Surrogate-model predictions

P6322 Ni3N(0001) on Pm-3m VIr3(111) was studied in estimated r²SCAN+rVV10, where its work of separation equals 5.46 J/m². the Si (111)/Bi₂GeTe₄ (0001) interface was studied in estimated r²SCAN+rVV10, where its work of separation equals 0.92 J/m². Pnma HfSi(110) on P63/mmc Ru(0001) was studied in estimated r²SCAN+rVV10, where its work of separation equals 4.1 J/m². Within estimated r²SCAN+rVV10, the Pd₂B (110)/V₃Sb (110) interface is found to have a work of separation of 4.14 J/m². the LuRh₂ (111)/Pb (111) interface was studied in estimated r²SCAN+rVV10, where its work of separation equals 2.45 J/m². Within estimated r²SCAN+rVV10, the Ca₂PI (0001)/Te (101̄0) interface is found to have a work of separation of 0.16 J/m². Within estimated r²SCAN+rVV10, the Ti₃B₄ (001)/Nb₆C₅ (111̄) interface is found to have a work of separation of 3.76 J/m². Within estimated r²SCAN+rVV10, the YbHg (111)/TmTl (111) interface is found to have a work of separation of 2.35 J/m². P63/mmc Ti2GaN(0001) on Pbcn V2C(010) was studied in estimated r²SCAN+rVV10, where its work of separation equals 4.97 J/m². Within estimated r²SCAN+rVV10, the hexagonal La (0001)/TbZn (111) interface is found to have a work of separation of 2.13 J/m². Within estimated r²SCAN+rVV10, I-42d CuAlTe2(001) on Pnma YF3(010) is found to have a work of separation of 0.21 J/m². Within estimated r²SCAN+rVV10, F-43m ZnTe(110) on Fm-3m MgS(100) is found to have a work of separation of 0.23 J/m². the Hf₃Al₃C₅ (0001)/TiSi₂ (001) [Fddd] interface was studied in estimated r²SCAN+rVV10, where its work of separation equals 3.03 J/m². the CaMg₂As₂ (0001)/LaBO₃ (101) interface was studied in estimated r²SCAN+rVV10, where its work of separation equals 0.84 J/m². Within estimated r²SCAN+rVV10, the SrSn₂As₂ (0001)/CaCrO₄ (100) interface (remark: this method failed a lab check: work of separation) is found to have a work of separation of 0.39 J/m². Within estimated r²SCAN+rVV10, the CdP₂ (010)/triclinic HfZrO₄ (101) [baddeleyite (-101)] interface is found to have a work of separation of 0.73 J/m².